Approximate values from a learned model for real and hypothetical materials (not simulated directly).

compound  theory  remark  electron barrier from the first layer into the second [eV]
Al0.3125Ga0.6875As0.0625P0.9375/In0.625Ga0.375As0.25P0.75 on InAs0.6875Sb0.3125(001)  ML-HSE06 with spin–orbit coupling  this method failed a lab check  -0.02
In0.75Al0.25As/CdS on InAs(001)  ML-HSE06 with spin–orbit coupling  this method failed a lab check  0.04
In0.5Ga0.5P/GaP0.75Sb0.25 on Ge(110)  ML-HSE06 with spin–orbit coupling  this method failed a lab check  0.12
AlAs0.5625Sb0.4375/Si on InP(001)  ML-HSE06 with spin–orbit coupling  this method failed a lab check  -0.86
In0.5Al0.5As0.625Sb0.375/In0.75Al0.25As heterojunction on InP(001)  ML-HSE06 with spin–orbit coupling  this method failed a lab check  -0.51
Al0.6875Ga0.3125As0.5625P0.4375/Zn0.9375Mg0.0625Se heterojunction on GaAs(001)  ML-HSE06 with spin–orbit coupling  this method failed a lab check  -0.07
Zn0.6875Mg0.3125S0.625Te0.375/Al0.6875Ga0.3125As0.625Sb0.375 heterojunction on GaSb(001)  ML-HSE06 with spin–orbit coupling  this method failed a lab check  0.17
In0.6875Ga0.3125Sb/GaAs0.3125Sb0.6875 heterojunction on AlSb(001)  ML-HSE06 with spin–orbit coupling  this method failed a lab check  -0.19